Machine-learning estimates, not calculations

Formula; Space group; System; Functional; Remark; Result
tetragonal GeO₂; P4₂/mnm; Va_Ge-mediated W_Ge diffusion, rutile, 2- charge state; ML-r2SCAN; -; migration barrier 3.47 eV
cubic C; Fd3̄m; Sn–F defect pair (Sn_C–F_C); ML-estimated HSE06; -; pair binding energy for F_C[2-] + Sn_C[0] ⇌ (F_C-Sn_C)[2-] (positive = bound) 5.1 eV
4H-SiC; P63mc; S on Si's site next to interstitial Cr; ML-HSE06; shallow levels aren't counted; E(3+/2+) - E_VBM 0.55 eV
rhombohedral LaAlO3; R-3c; Lu on Al's site next to Si on La's site; surrogate HSE06; -; pair binding energy for Lu_Al[0] + Si_La[+] ⇌ (Lu_Al-Si_La)[+] (positive = bound) 0.53 eV
orthorhombic HfO₂; Pca2₁; Ca–Be defect pair (Ca_Hf–Be_Hf); ML-estimated HSE06; -; pair binding energy for neutral defects (positive = bound) 1.8 eV
anatase TiO₂; -; Cl–P defect pair (Clᵢ–P_Ti); ML-estimated HSE06; shallow levels aren't counted; E(+/0) - E_VBM 3.17 eV
corundum (Al₂O₃); -; Be–La defect pair (Beᵢ–La_Al); ML-estimated HSE06; -; pair binding energy for La_Al[0] + Beᵢ[0] ⇌ (La_Al-Beᵢ)[0] (positive = bound) 0.36 eV
alpha-quartz SiO₂; P3₂21; H–Fe defect pair (Hᵢ–Feᵢ); ML-estimated HSE06; -; pair binding energy for EF at midgap (positive = bound) 0.42 eV